Crystal	Case	Functional	Remark	Transition level above valence band (+1/0) [eV]
olivine-type Ca2SiSe4	cobalt incorporated on the calcium sublattice	ML-r²SCAN+rVV10 with HSE06 band edges	further charges may be stable	0.52